orthorhombic LaO3Sc (Pnma, #62), neutral La-site vacancy, La-rich by ML-r2SCAN -> variation of the total magnetic moment 1.12 μB